Predictions of a model fitted to DFT:

1. Ca3Zn2O5(10-10) surface (space group P3m1): ML-r²SCAN surface energy per unit area 0.95 J/m2
2. NiAl3SiN5(001) surface (space group P-42m), from the bulk band edges: ML-HSE E_vac − E_VBM 6.00 eV
3. La3Ni (space group Cmcm), (130) surface: ML-r²SCAN surface energy per unit area 0.76 J/m2
4. In0.875Al0.125As/InAs0.8125Sb0.1875 on InP(001): ML-HSE06 + SOC (remark: this method failed a lab check) valence band offset Ev(first layer) − Ev(second layer) -0.37 eV